Properties predicted by machine learning for materials that may not exist:

Formula; Functional; Remark; n-type Schottky barrier height [eV]
hexagonal Ta₂AlC (0001)/cubic CaF₂ (111) stack; ML-r²SCAN+rVV10 with HSE06 band edges; this method failed a lab check; 2.65
cubic Ag (111)/orthorhombic YScO₃ (100) stack; ML-r²SCAN+rVV10 with HSE06 band edges; this method failed a lab check; 2.92
cubic TmAu (100)/hexagonal AlN (101̄0) stack; ML-r²SCAN+rVV10 with HSE06 band edges; "this method failed a lab check; 4f levels left out"; 2.40
P-62m TaN(11-20) on I4/mmm Ba2SnO4(001); ML-r²SCAN+rVV10 with HSE06 band edges; this method failed a lab check; 3.44
cubic ScPt (111)/tetragonal SrZnF₄ (001) stack; ML-r²SCAN+rVV10 with HSE06 band edges; this method failed a lab check; 1.13
cubic Pd (110)/cubic Li₂Se (111) stack; ML-r²SCAN+rVV10 with HSE06 band edges; this method failed a lab check; 1.62
cubic LaRu₂ (111)/orthorhombic GeAsSe (001) stack; ML-r²SCAN+rVV10 with HSE06 band edges; this method failed a lab check; 1.15
cubic Ta (110)/tetragonal Cu₂CdGeTe₄ (110) stack; ML-r²SCAN+rVV10 with HSE06 band edges; this method failed a lab check; 0.18